Calculated results with some random noise added

1. monoclinic HfO2, Sn on Hf's site next to a vacancy of Hf: approximate HSE06 (remark: the host may rearrange around Sn_Hf–v_Hf(-2); Sn_Hf–v_Hf(-4) may not be converged; Sn_Hf–v_Hf can rearrange into a lower defect) position of the -2/-4 level above the VBM 2.43 eV
2. wurtzite GaN, nearest-neighbor pair of a Ga atom at an interstitial site and Zn on the Ga site: approximate HSE06 (remark: Zn_Ga–Ga_i(+2) has rearranged away from the named sites) binding energy (Fermi level at mid-gap) 3.11 eV
3. corundum (Al2O3), complex of carbon on the oxygen site and a nitrogen atom occupying an oxygen site: approximate HSE06 binding energy (positive if they attract) (C_O(-2) + N_O(-1) → C_O–N_O(-3)) -0.05 eV
4. monoclinic ZrO2, La substituting for Zr next to the Cl_O substitutional defect: approximate HSE06 0/-1 charge-state transition energy above the VBM 4.78 eV
5. 4H-SiC (space group P63mc), Ti substituting for Si directly beside Mg on the Si sublattice: approximate HSE06 transition level for -1/-2 relative to the VBM 1.18 eV